{"compound": "La3Ce3Ti2Ag6Te6O10", "space_group": "C2/c", "system": "Te vacancy", "method": "ML-HSE", "remark": "further charges may be stable", "trap level Et − Ev (+/0) [eV]": 0.74}
{"compound": "BY4 (111)", "space_group": "No. 63", "method": "ML-r²SCAN", "specific surface energy [J m⁻²]": 1.00}